Neural-network predictions (not calculations)

1. two-layer NbRhTe₄ slab: ML-r2SCAN+rVV10 (remark: this method failed a lab check) interlayer separation energy 0.37 J m⁻²
2. K5CuP2 (P63/mmc): ML-r2SCAN+rVV10 effective mass of electrons 0.3 m_e
3. tetragonal intermetallic InAl₇ (I4/mmm): ML-r²SCAN estimated band gap 0.0 eV
4. orthorhombic As1 S2 Sr4 (Cmcm): ML-r2SCAN+rVV10 E_form -1.9 eV atom⁻¹